{"formula": "C", "sg": "P6_3/mmc", "case": "dilute substitutional oxygen", "xc": "ML-r2SCAN+rVV10", "heat of solution from its element [eV]": 3.23}
{"formula": "Sc", "sg": "P6_3/mmc", "case": "dilute V solute", "xc": "ML-r2SCAN", "heat of solution from its element [eV]": 0.68}
{"formula": "face-centered tetragonal In", "case": "dilute Pt solute", "xc": "ML-r2SCAN", "heat of solution from its element [eV]": -0.41}
{"formula": "Mg", "sg": "P63/mmc", "case": "dilute Mo solute", "xc": "ML-r2SCAN", "heat of solution from its element [eV]": 1.65}
{"formula": "Sb", "sg": "R-3m", "case": "dilute Ni solute", "xc": "ML-r2SCAN+rVV10", "heat of solution from its element [eV]": 0.98}
{"formula": "Pd", "case": "dilute Sn solute", "xc": "ML-r2SCAN", "heat of solution from its element [eV]": -2.04}
{"formula": "Ir", "sg": "Fm-3m", "case": "dilute Zr solute", "xc": "ML-r2SCAN", "heat of solution from its element [eV]": -2.32}